According to ML-r2SCAN, ZnLaSi (P-6m2) has a bulk modulus of 81 GPa. According to ML-RPBE, a (10-14)-oriented surface of Rh3Te2 (R32) has an adsorption energy of CO by RPBE of -1.51 eV. According to ML-HSE06 + SOC, the junction between In0.8125Ga0.1875As0.9375Sb0.0625 and Al0.3125Ga0.6875As0.375Sb0.625 (substrate: InP(001)) (remark: this method failed a lab check) has a hole barrier from the first layer into the second of -0.20 eV. At the ML-r2SCAN level, LaLiP4O12 (C2/c) shows an electron effective mass of 23.2 m_e. According to ML-r2SCAN, Bi2La4S3O6 (P63/mmc) has a shear modulus of 41.1 GPa. According to ML-r²SCAN+U, PuNa5O5 (C2/m) has a bulk modulus of 61 GPa. At the ML-r²SCAN with HSE06 band edges level, interstitial actinium in Ac2TlRb3O6 (C2/m) (at the chemical potential limit most favorable to the defect) (remark: further charges may be stable) shows a formation energy with Fermi level in mid gap of 3.32 eV. At the ML-r2SCAN level, Sn4Au3AgY2 (P-4m2) shows a shear modulus of 16.8 GPa. According to ML-r2SCAN, GaNiZr4 (R3m) has a formation energy of -0.34 eV/atom. At the ML-r2SCAN level, the Cu(Fe) alloy at 800 K shows a free energy of segregation to grain boundaries of -0.14 eV. According to ML-r2SCAN, a neutral vacant germanium site in Ti2GeO2 (Immm) (germanium-rich environment) has a formation energy of 0.94 eV. At the ML-r2SCAN level, Pd4Rh4Ge (I4/mmm) shows a formation energy of -0.08 eV/atom. At the ML-r²SCAN+rVV10 level, the (10-1) surface of Sc6SnSe3S2 (C2/m) shows a work function of 3.29 eV. According to ML-PBEsol, the (11-20) surface of BaSrRhZn (R3m) has a surface energy of 0.55 J/m2. At the ML-r2SCAN level, amorphous Si0.56Al0.29Sc0.15O1.78 (remark: a learned potential made the glass) shows a formation energy of -3.07 eV/atom. At the ML-r²SCAN+rVV10 with HSE06 band edges level, iodine incorporated on the selenium sublattice in Bi4H6Se18 (P-1) (at the chemical potential limit most favorable to the defect) (remark: further charges may be stable) shows a formation energy with Fermi level in mid gap of 1.30 eV.